SrZrO₃/BaSnO₃ heterostructure, pseudomorphic on SrZrO₃(001) by an ML model of a dielectric-dependent hybrid+SOC (remark: this method failed a lab check) → CBM of the second layer relative to the first layer -2.86 eV
NaTa₀.₂₅Nb₀.₇₅O₃/LaGaO₃ heterostructure, pseudomorphic on PbSnO₃(001) by an ML model of a dielectric-dependent hybrid+SOC (remark: this method failed a lab check) → CBM of the second layer relative to the first layer 1.93 eV
β-(In₀.₁₂₅Ga₀.₈₇₅)₂O₃/β-AlGaO₃ heterostructure, pseudomorphic on β-Al₀.₇₅Ga₁.₂₅O₃(2̄01) by an ML model of a dielectric-dependent hybrid+SOC (remark: this method failed a lab check) → CBM of the second layer relative to the first layer 0.97 eV
PbHf₀.₅Ge₀.₅O₃/BaSnO₃ heterostructure, pseudomorphic on LaScO₃(001) by an ML model of a dielectric-dependent hybrid+SOC (remark: this method failed a lab check) → CBM of the second layer relative to the first layer -1.17 eV
Ba₀.₅Sr₀.₅Hf₀.₇₅Ti₀.₂₅O₃/Ba₀.₅Pb₀.₅TiO₃ heterostructure, pseudomorphic on SrSnO₃(001) by an ML model of a dielectric-dependent hybrid+SOC (remark: this method failed a lab check) → CBM of the second layer relative to the first layer -1.00 eV
NaSbTe₃/KNb₀.₅Sb₀.₅O₃ heterostructure, pseudomorphic on BiAl₀.₇₅Sc₀.₂₅O₃(001) by an ML model of a dielectric-dependent hybrid+SOC (remark: this method failed a lab check) → CBM of the second layer relative to the first layer 0.79 eV
β-Al₀.₇₅In₀.₂₅GaO₃/β-Al₁.₅In₀.₂₅Ga₀.₂₅O₃ heterostructure, pseudomorphic on β-Al₁.₂₅In₀.₅Ga₀.₂₅O₃(010) by an ML model of a dielectric-dependent hybrid+SOC (remark: this method failed a lab check) → CBM of the second layer relative to the first layer 0.45 eV
NaNbO₃/Ca₀.₅Pb₀.₅SnO₃ heterostructure, pseudomorphic on SrZr₀.₂₅Sn₀.₇₅O₃(001) by an ML model of a dielectric-dependent hybrid+SOC (remark: this method failed a lab check) → CBM of the second layer relative to the first layer 0.75 eV
PbTiO₃/La₀.₅Bi₀.₅ScO₃ heterostructure, pseudomorphic on KTa₀.₅Nb₀.₅O₃(001) by an ML model of a dielectric-dependent hybrid+SOC (remark: this method failed a lab check) → CBM of the second layer relative to the first layer 1.25 eV
β-Al₀.₂₅In₀.₂₅Ga₁.₅O₃/β-AlGaO₃ heterostructure, pseudomorphic on β-Al₁.₅In₀.₅O₃(001) by an ML model of a dielectric-dependent hybrid+SOC (remark: this method failed a lab check) → CBM of the second layer relative to the first layer 0.90 eV
SrHf₀.₅Ti₀.₅O₃/CaSnO₃ heterostructure, pseudomorphic on SrTiO₃(001) by an ML model of a dielectric-dependent hybrid+SOC (remark: this method failed a lab check) → CBM of the second layer relative to the first layer -0.23 eV
β-Al1.25In0.5Ga0.25O3/β-AlIn0.25Ga0.75O3 on β-Al0.75Ga1.25O3(001) by an ML model of a dielectric-dependent hybrid+SOC (remark: this method failed a lab check) → CBM of the second layer relative to the first layer 0.15 eV